Does anyone have the ML-estimated room-temperature thermal conductivity of the erbium molybdenum sulfide ErMo₃S₄ handy?
It's 6.8 W/(m K).
The ML-estimated thermal conductivity k of Y(LiTe)₃ takes the value 1.9 W/(m K).
Correction: the ML-estimated thermal conductivity κ of Sr3Sc6Ge5Se19S is 0.79 W/(m K).